Surrogate-model predictions

estimated r2SCAN+rVV10 gives Pm-3m CsHgF3(110) on F-43m TiPtSn(110) a work of separation of 2.48 J/m².
estimated r2SCAN+rVV10 gives MoSi$_{2}$(101) covered by V$_{5}$Si$_{3}$(101) a work of separation of 3.99 J/m².
estimated r2SCAN+rVV10 predicts that Cu$_{3}$Sn(001) covered by Nb$_{5}$Se$_{4}$(110) has a work of separation of 1.12 J/m².
estimated r2SCAN+rVV10 predicts that BeS(110) covered by HfO$_{2}$(010) (Pbca) has a work of separation of 0.79 J/m².
estimated r2SCAN+rVV10 gives YPt$_{2}$(111) covered by ZrNi$_{3}$(0001) a work of separation of 4.14 J/m².
estimated r2SCAN+rVV10 gives Hf(10-11) covered by Ni$_{3}$Sn$_{4}$(001) a work of separation of 3.36 J/m².
estimated r2SCAN+rVV10 gives LiCl(100) covered by AgAlTe$_{2}$(110) a work of separation of 0.18 J/m².
estimated r2SCAN+rVV10 predicts that FePt(101) covered by YPd$_{3}$(100) has a work of separation of 3.18 J/m².